Estimates for ideal, clean interfaces

{"formula": "β-Co(111) on top of cubic calcium(111)", "xc": "estimated r²SCAN+rVV10", "interface separation energy [J/m^2]": 2.6}
{"formula": "rhodium(111) on top of Ti-terminated Ti2SC(0001) (211 MAX structure)", "xc": "estimated r²SCAN+rVV10", "remark": "this method has passed no lab check, and failed one on pairs that react", "work of interfacial separation per unit area [J/m^2]": 5.8}
{"formula": "cubic Laves phase YRh2(100) on top of defect chalcopyrite zinc aluminum selenide (001)", "xc": "estimated r²SCAN+rVV10", "remark": "this method failed a lab check: work of separation", "interface separation energy [J/m^2]": 2.3}
{"formula": "Fm-3m Co(111) on P42/mnm SnO2(101)", "xc": "estimated r²SCAN+rVV10", "remark": "this method failed a lab check: work of separation", "interface separation energy [J/m^2]": 2.3}
{"formula": "ζ-Fe2N-type ditungsten carbide (111) on top of tetragonal niobium arsenide (101)", "xc": "estimated r²SCAN+rVV10", "interface separation energy [J/m^2]": 3.6}
{"formula": "pyrite copper disulfide (100) on top of tetragonal SrNb4O6(001)", "xc": "estimated r²SCAN+rVV10", "interface separation energy [J/m^2]": 1.6}
{"formula": "P63/mcm Hf5Si3(0001) on P63/mmc Ti(0001)", "xc": "estimated r²SCAN+rVV10", "interface separation energy [J/m^2]": 4.2}
{"formula": "half-Heusler TaRuSb(110) on top of monoclinic alumina(100)", "xc": "estimated r²SCAN+rVV10", "interface separation energy [J/m^2]": 0.6}
{"formula": "face-centered cubic aluminum(111) on top of rhombohedral sodium nitrate (10-11)", "xc": "estimated r²SCAN+rVV10", "remark": "this method failed a lab check: work of separation", "interface separation energy [J/m^2]": 0.4}
{"formula": "hexagonal rhenium(0001) on top of cubic FeNi3(111)", "xc": "estimated r²SCAN+rVV10", "interface separation energy [J/m^2]": 4.9}
{"formula": "orthorhombic nickel monosilicide (001) on top of orthorhombic Pt2Ge3(201)", "xc": "estimated r²SCAN+rVV10", "interface separation energy [J/m^2]": 2.4}
{"formula": "cubic Mo3Ge(100) on top of cubic RuGe(110)", "xc": "estimated r²SCAN+rVV10", "remark": "this method failed a lab check: work of separation", "interface separation energy [J/m^2]": 3.8}